Estimates, from a fitted model

compound | ML-estimated band gap [eV]
V4Ag1.99Cs0.01O11, 2.03
K2TiN3Br3O5, 2.96
V2Se2CuGa3, 0.60
SrLa0.27Gd0.73Mg2O5, 5.33
Ba2HoSb0.97Ta0.03O6, 4.30
KBiP2Se7, 1.62
TmSc3B4O12, 6.14
Bi0.46Sb1.54Se1.4S1.6, 1.16
Cs0.4Rb0.6SnI3, 1.45
Sn0.25Ca0.75Se, 1.79
Al0.14In0.86P, 1.71
Sr6In2SnS11, 2.83
Zr(SeO4)2, 4.59
Ba2.91Li0.09Bi1.06N0.97O0.05, 0.78
Al0.79Ga0.21As0.56Sb0.44, 1.52
Sb0.32Bi0.68SeCl, 1.57
Cd2GaNaO4, 2.97
Sb1.91Cu0.09S3 (Pnma), 1.52
Cs3Sb2I7Br2 (P-3m1, no. 164), 2.07
AgTa3(TeO6)2, 3.65
Sb2Rh0.4Co0.6, 0.23
Rb2Te0.95Se0.05Cl6, 2.47
Li2Nb2Ga2Cl8O3, 2.10
AlAs0.31Sb0.69, 1.64
Bi2Te0.51Se2.49, 0.28
Ho4Ge3W6Se18S6, 1.13
HgBi2Se4, 0.60
Rb2Pd3O4, 1.51
HfSe2Br12, 2.49
Ca2Zn0.92Ba0.08P2, 1.74
Cu4.75Mn0.25V2O10, 1.82
GaP0.5Sb0.5, 1.46